monoclinic RaLu₂F₈ (131) surface (space group C2/m) by ML-r2SCAN+rVV10 => E_vac − E_VBM 8.5 eV
hexagonal CaAlSbF₂ (112̄0) surface (space group P6₃mc) by ML-r2SCAN meta-GGA => E_vac − E_VBM 4.5 eV
rhombohedral MgZrN₂ (112̄0) surface (space group R3̄m) by ML-DFT (PBEsol) => E_vac − E_VBM 4.2 eV
monoclinic Sr₄Ta₄O₁₃(O₂) (space group P2₁), (100) face by ML-r2SCAN meta-GGA => E_vac − E_VBM 5.8 eV
Zr4Sb2O11 (space group C2/c), (001) surface by ML-r2SCAN meta-GGA => E_vac − E_VBM 6.1 eV
ScIn2F7 (space group Cm), (110) surface by ML-r2SCAN meta-GGA => E_vac − E_VBM 7.0 eV
trigonal Mg₆Sn₂Ge (0001) surface (space group P3̄m1) by ML-r2SCAN meta-GGA => E_vac − E_VBM 3.4 eV
monoclinic MgNiP₂S₆ (001) surface (space group P2₁) by ML-r2SCAN+rVV10 => E_vac − E_VBM 6.4 eV
orthorhombic Ba₃PHCNO₂ (101) surface (space group Pnma) by ML-r2SCAN meta-GGA => E_vac − E_VBM 2.9 eV
orthorhombic Hf₈O₁₅ (121) surface (space group Imm2) by ML-r2SCAN meta-GGA => E_vac − E_VBM 3.9 eV
Be13C5N2 (space group Pnnm), (011) surface by ML-r2SCAN meta-GGA => E_vac − E_VBM 3.6 eV
tetragonal ordered ZnTe₀.₅S₀.₅ (102) surface (space group I4̄2d) by ML-r2SCAN meta-GGA => E_vac − E_VBM 5.8 eV